Estimated by a model fitted to DFT

We ran ML-estimated r2SCAN+rVV10 on 4H SiC (0001)B grown on F-43m GaSb (110) and found that its work of separation W_sep is 1.67 J m⁻².
When Fm-3m KBr (100) grown on Pm-3m Mg3NF3 (100) is calculated with ML-estimated r2SCAN+rVV10, the work of separation W_sep is 0.35 J m⁻².
We ran ML-estimated r2SCAN+rVV10 on P-6m2 WN(10-12) on P-43m Cu3TaSe4(100) (remark: this method failed a lab check: work of separation) and found that its work of separation W_sep is 1.6 J m⁻².
When C2/c V2Se9 (110) grown on Pnma SrZrO3 (010) is calculated with ML-estimated r2SCAN+rVV10, the work of separation W_sep is 0.5 J m⁻².
We ran ML-estimated r2SCAN+rVV10 on Fd-3m NdPt2(100) on F-43m ZnSe(100) (remark: this method failed a lab check: work of separation) and found that its work of separation W_sep is 2.06 J m⁻².
We ran ML-estimated r2SCAN+rVV10 on P6222 NbGe2(0001) on Fm-3m LiI(100) (remark: this method failed a lab check: work of separation) and found that its work of separation W_sep is 0.75 J m⁻².
We ran ML-estimated r2SCAN+rVV10 on Fm-3m MgO (100) grown on Fm-3m KCl (100) and found that its work of separation W_sep is 0.27 J m⁻².
We ran ML-estimated r2SCAN+rVV10 on P213 OsSi (110) grown on Pnma CaZrO3 (001) and found that its work of separation W_sep is 1.69 J m⁻².
When Pm-3m CuAu3 (100) grown on I4/mcm Hf2Si (211) is calculated with ML-estimated r2SCAN+rVV10, the work of separation W_sep is 3.59 J m⁻².
We ran ML-estimated r2SCAN+rVV10 on P63/mmc Ru(10-10) on R-3m Bi(01-15) and found that its work of separation W_sep is 2.6 J m⁻².
When Cmcm Zr3AlN (010) grown on I4/mmm Pt2Si (101) is calculated with ML-estimated r2SCAN+rVV10, the work of separation W_sep is 4.21 J m⁻².
We ran ML-estimated r2SCAN+rVV10 on P4/mmm NbRu (110) grown on P63/m Nb3Se4 (10-10) and found that its work of separation W_sep is 2.05 J m⁻².
When R-3m Pt2Te3 (0001) grown on I4/mmm TiGa3 (101) is calculated with ML-estimated r2SCAN+rVV10, the work of separation W_sep is 1.2 J m⁻².
We ran ML-estimated r2SCAN+rVV10 on P4/mmm MnIr (101) grown on P6/mmm YCu5 (11-21) and found that its work of separation W_sep is 3.38 J m⁻².
We ran ML-estimated r2SCAN+rVV10 on P21212 Pd7Se4 (010) grown on P63/mmc Cd (0001) and found that its work of separation W_sep is 1.95 J m⁻².
We ran ML-estimated r2SCAN+rVV10 on rutile-type GeO2 (101) with a Li (110) overlayer (remark: this method failed a lab check: a work of adhesion's change between two substrates) and found that its work of separation W_sep is 3.55 J m⁻².
When P-3m1 SrMg2N2 (10-11) grown on Fm-3m PrN (100) is calculated with ML-estimated r2SCAN+rVV10, the work of separation W_sep is 1.33 J m⁻².
We ran ML-estimated r2SCAN+rVV10 on Pm-3m PrMg (111) grown on Im-3m Fe (100) and found that its work of separation W_sep is 2.92 J m⁻².
When NaCl (110) with a Pt3Sn (111) overlayer is calculated with ML-estimated r2SCAN+rVV10 (remark: this method failed a lab check: a work of adhesion's change between two substrates), the work of separation W_sep is 0.5 J m⁻².
We ran ML-estimated r2SCAN+rVV10 on P-6m2 ZrTe(11-20) on P-3m1 AgScSe2(10-12) (remark: this method failed a lab check: work of separation) and found that its work of separation W_sep is 1.16 J m⁻².
When I4/mcm Hf2Ge (211) grown on P63/mmc Lu (10-11) is calculated with ML-estimated r2SCAN+rVV10, the work of separation W_sep is 3.04 J m⁻².
When Cmcm HfGe2(021) on P-6m2 MoC(10-10) is calculated with ML-estimated r2SCAN+rVV10, the work of separation W_sep is 2.62 J m⁻².
We ran ML-estimated r2SCAN+rVV10 on Im-3m Nb(100) on Fm-3m HfC(100) and found that its work of separation W_sep is 4.5 J m⁻².
We ran ML-estimated r2SCAN+rVV10 on Fm-3m Ir (100) grown on Fd-3m MgCu2 (100) and found that its work of separation W_sep is 4.31 J m⁻².